ML estimates for known or invented materials.

C<sub>5</sub>H<sub>6</sub>N<sub>4</sub>O<sub>3</sub> (R3, No. 146)
functional: ML-r²SCAN+rVV10
effective mass of electrons: 6.7 mₑ

KBBr<sub>2</sub>F (P2<sub>1</sub>/m, No. 11)
functional: ML-r²SCAN+rVV10
effective hole mass: 2.32 mₑ

C<sub>14</sub>H<sub>20</sub>Br<sub>4</sub>N<sub>2</sub>O<sub>4</sub>U (P-1, No. 2)
functional: ML-r²SCAN+rVV10
modulus of elasticity in shear: 5.5 GPa

Tl<sub>2</sub>Ni<sub>2</sub>O<sub>7</sub> (Imma, No. 74)
functional: ML-r²SCAN+U
effective mass of electrons: 0.66 mₑ

Tm<sub>2</sub>PdAs<sub>4</sub>O<sub>10</sub> (P2<sub>1</sub>/c, No. 14)
functional: ML-r²SCAN and HSE06
clamped-ion dielectric permittivity ε(∞): 3.83

LiGe<sub>3</sub>CN<sub>3</sub> (Cmc2<sub>1</sub>, No. 36)
functional: an ML model of a calculation of effective masses (r²SCAN on HSE06's structure, without spin-orbit coupling)
mean hole effective mass m<sub>h</sub>*: 1.61 mₑ

Tl<sub>3</sub>YRe<sub>2</sub>O<sub>9</sub> (P4mm, No. 99), neutral thallium vacancy defect (VTl), μ_Tl at the Tl-rich limit
functional: ML-r2SCAN
energy of formation: 0.82 eV

Li<sub>3</sub>N(10-10)/Ag<sub>2</sub>BaGeS<sub>4</sub>(100) interface
functional: ML-r²SCAN+rVV10 with HSE06 band edges
VBO (Li<sub>3</sub>N − Ag<sub>2</sub>BaGeS<sub>4</sub>): 0.85 eV

ZrTa<sub>5</sub>N<sub>6</sub> (P-62m, No. 189), neutral nitrogen vacancy defect (VN), μ_N at the N-rich limit
functional: ML-r2SCAN
energy of formation: 2.91 eV

amorphous zinc aluminum gallium oxide (Al/(Zn+Al+Ga) = 0.24, Ga/(Zn+Al+Ga) = 0.15)
functional: ML-r²SCAN+rVV10
remark: a learned potential made the glass
ρ: 4.78 g/cm^3

1L-PtTe<sub>2</sub> in contact with W(110)
functional: ML-r²SCAN+rVV10
unrelaxed W<sub>sep</sub>: 1.98 J/m²

CaCdB<sub>4</sub>H<sub>16</sub>(1-10) surface (P1, No. 1)
functional: ML-r2SCAN
VBM depth below vacuum: 7.68 eV

SnTaO<sub>3</sub> (Fd-3m, No. 227)
functional: ML-r2SCAN
unscreened plasma frequency: 3.23 eV

1L-PdSe<sub>2</sub> in contact with Ta(110)
functional: ML-r²SCAN+rVV10
unrelaxed W<sub>sep</sub>: 5.60 J/m²

Pd(001)/rock salt-structured LiF(110) stack
functional: ML-r²SCAN+rVV10 with HSE06 band edges
Schottky barrier to the conduction band: 6.37 eV

CuCdAlS<sub>3</sub> (C222<sub>1</sub>, No. 20)
functional: ML-r2SCAN
ΔH<sub>f</sub>: -0.89 eV/atom

Ba2SnO4 (Imma), Ba and Sn on each other's sites, charge: 0
functional: ML-r2SCAN
defect formation energy E<sub>form</sub> of a closely spaced antisite pair: 3.90 eV

a-SiBiHfON (20.5 at.% Si, 19.2 at.% Bi, 3 at.% Hf, 20.6 at.% O and 36.7 at.% N)
functional: ML-r²SCAN with HSE06's shift
remark: a learned potential made the glass; this method failed a lab check
predicted Tauc band gap: 2.88 eV

MoTh<sub>2</sub>Si<sub>2</sub>(201) surface (P4/mbm, No. 127)
functional: ML-r2SCAN
E<sub>vac</sub> − E<sub>F</sub>: 3.51 eV

ZrPa<sub>7</sub>Cu<sub>4</sub>Au<sub>12</sub> (Imm2, No. 44)
functional: ML-OFR2
predicted band-gap energy: 0.00 eV

K<sub>3</sub>Y<sub>2</sub>ScS<sub>6</sub>(001) surface (C2/m, No. 12), from the bulk band edges
functional: ML-r²SCAN+rVV10
VBM depth below vacuum: 2.20 eV

W(110)/TiO2-terminated cubic perovskite-structured SrTiO<sub>3</sub>(001) stack
functional: ML-r²SCAN+rVV10
remark: this method failed a lab check
W<sub>sep</sub>: 2.30 J/m²

Fe(110)/HfO<sub>2</sub>(001) (tetragonal zirconia type) stack
functional: ML-r²SCAN+rVV10
remark: this method failed a lab check
W<sub>sep</sub>: 1.79 J/m²

Li2CaP2O7 (R32)
functional: ML-r2SCAN
r2SCAN electronic dielectric constant: 2.48